Learned estimates of DFT results for real and hypothetical materials (not first-principles results).

LaZrPt (P4/nmm) by ML-r²SCAN => R(450 nm) 44.7 %
CaMgPb (P63mc) by ML-r²SCAN => R(450 nm) 61.2 %
Mg3Zr9Zn16Pd16 (P-42m) by ML-r²SCAN => R(450 nm) 50.4 %
Pr6Ni9Ge3As4H2 (R-3m) by ML-r²SCAN => R(450 nm) 42.0 %